Estimated by a model fitted to DFT

{"compound": "film of cubic scandium trialuminide (111) on cuprite cuprous oxide (111)", "method": "ML-r²SCAN+rVV10", "remark": "this method failed a lab check: work of separation", "ideal work of separation (W_sep) [J/m^2]": 3.76}
{"compound": "film of cubic thorium mononitride (100) on zinc-blende beryllium telluride (100)", "method": "ML-r²SCAN+rVV10", "remark": "this method failed a lab check: work of separation", "ideal work of separation (W_sep) [J/m^2]": 1.66}
{"compound": "lithium(110)/Ti-terminated Ti2AlN(0001)", "method": "ML-r²SCAN+rVV10", "remark": "this method has passed no lab check, and failed one on pairs that react", "separation work [J/m^2]": 2.3}
{"compound": "film of hexagonal molybdenum monocarbide (10-11) on hexagonal tungsten carbide (10-10)", "method": "ML-r²SCAN+rVV10", "ideal work of separation (W_sep) [J/m^2]": 4.96}
{"compound": "scandium(0001)/dimolybdenum boride (101)", "method": "ML-r²SCAN+rVV10", "remark": "this method has passed no lab check, and failed one on pairs that react", "separation work [J/m^2]": 4.15}
{"compound": "P63/mmc Mg(0001) on R-3m KPrS2(10-14)", "method": "ML-r²SCAN+rVV10", "remark": "this method failed a lab check: work of separation", "ideal work of separation (W_sep) [J/m^2]": 0.44}
{"compound": "film of hexagonal magnesium(0001) on hexagonal Ta4AlC3(0001)", "method": "ML-r²SCAN+rVV10", "ideal work of separation (W_sep) [J/m^2]": 3.25}
{"compound": "P4/mmm CuAu(001) on Fd-3m TiW(100) [bcc (100)]", "method": "ML-r²SCAN+rVV10", "ideal work of separation (W_sep) [J/m^2]": 4.18}
{"compound": "film of cuprite cuprous oxide (111) on palmierite-type barium orthovanadate (0001)", "method": "ML-r²SCAN+rVV10", "ideal work of separation (W_sep) [J/m^2]": 0.67}
{"compound": "film of hcp erbium(0001) on hexagonal lead iodide (0001) [4H polytype]", "method": "ML-r²SCAN+rVV10", "remark": "this method failed a lab check: work of separation", "ideal work of separation (W_sep) [J/m^2]": 1.43}
{"compound": "P63/mmc Ho(10-10) on I4/mmm HfH2(112)", "method": "ML-r²SCAN+rVV10", "ideal work of separation (W_sep) [J/m^2]": 2.67}
{"compound": "film of tetragonal yttrium disilicide (001) on tetragonal V8N(110)", "method": "ML-r²SCAN+rVV10", "ideal work of separation (W_sep) [J/m^2]": 3.71}
{"compound": "film of cubic SrMg(100) on L12 NbRh3(100)", "method": "ML-r²SCAN+rVV10", "ideal work of separation (W_sep) [J/m^2]": 3.25}
{"compound": "film of cubic germanium(100) on orthorhombic palladium diselenide (001)", "method": "ML-r²SCAN+rVV10", "ideal work of separation (W_sep) [J/m^2]": 0.88}
{"compound": "film of orthorhombic iridium monosilicide (011) on CsCl-type LiTl(100)", "method": "ML-r²SCAN+rVV10", "ideal work of separation (W_sep) [J/m^2]": 2.13}
{"compound": "P63/mmc Be(10-10) on P6/mmm ScB2(11-20)", "method": "ML-r²SCAN+rVV10", "ideal work of separation (W_sep) [J/m^2]": 3.7}
{"compound": "film of cubic cadmium sulfide (110) on rock-salt terbium nitride (100)", "method": "ML-r²SCAN+rVV10", "ideal work of separation (W_sep) [J/m^2]": 0.75}
{"compound": "film of hexagonal scandium oxysulfide (0001) on rhombohedral rhodium trifluoride (0001)", "method": "ML-r²SCAN+rVV10", "ideal work of separation (W_sep) [J/m^2]": 1.51}
{"compound": "film of hexagonal hafnium(10-10) on rhombohedral RbSmS2(10-11)", "method": "ML-r²SCAN+rVV10", "remark": "this method failed a lab check: work of separation", "ideal work of separation (W_sep) [J/m^2]": 1.71}
{"compound": "I4/mmm MoSi2(001) on Pm-3m TiTc(110)", "method": "ML-r²SCAN+rVV10", "ideal work of separation (W_sep) [J/m^2]": 4.67}
{"compound": "film of cubic Pd3Sn(110) on bcc sodium(111)", "method": "ML-r²SCAN+rVV10", "ideal work of separation (W_sep) [J/m^2]": 1.81}
{"compound": "Pt3Sn(111)/rutile-structured germanium dioxide (100)", "method": "ML-r²SCAN+rVV10", "remark": "this method failed a lab check: a work of adhesion's change between two substrates", "separation work [J/m^2]": 0.54}
{"compound": "ruthenium aluminide (110)/lithium phosphate (010)", "method": "ML-r²SCAN+rVV10", "remark": "this method failed a lab check: a work of adhesion's change between two substrates", "separation work [J/m^2]": 0.79}
{"compound": "nickel(111)/Pb-terminated lead titanate (100)", "method": "ML-r²SCAN+rVV10", "remark": "this method failed a lab check: a work of adhesion's change between two substrates", "separation work [J/m^2]": 1.13}